According to ML-HSE06 hybrid DFT, the (010) surface of SrCaV2O7 (Pmc21) (from the bulk band edges) has a VBM depth below vacuum of 8.62 eV. At the ML-HSE06 hybrid DFT level, the (110) face of sodium tantalum tungsten oxide NaTaW₃O₁₂ (C2/c) (from the bulk band edges) shows a VBM depth below vacuum of 9.81 eV. At the ML-r2SCAN meta-GGA level, the (100) surface of Al6As4O15 (P-1) (from the bulk band edges) shows a VBM depth below vacuum of 6.54 eV. At the ML-r2SCAN+rVV10 level, the (310) surface plane of Ba<sub>4</sub>GeTe<sub>2</sub> (No. 55) (from the bulk band edges) shows a VBM depth below vacuum of 2.67 eV. At the ML-r2SCAN meta-GGA level, the (010) surface of Sc3Tl2InS7 (Fddd) (from the bulk band edges) shows a VBM depth below vacuum of 5.29 eV. According to ML-r2SCAN meta-GGA, the (231) surface plane of Ag<sub>2</sub>AuIrS<sub>4</sub> (No. 55) (from the bulk band edges) has a VBM depth below vacuum of 5.61 eV. At the ML-HSE06 hybrid DFT level, the (011) surface plane of zinc phosphorus triselenide (No. 14) (from the bulk band edges) shows a VBM depth below vacuum of 6.18 eV. At the ML-r2SCAN+rVV10 level, the (001) surface plane of LiCd<sub>2</sub>AlTe<sub>4</sub> (No. 121) (from the bulk band edges) shows a VBM depth below vacuum of 5.43 eV.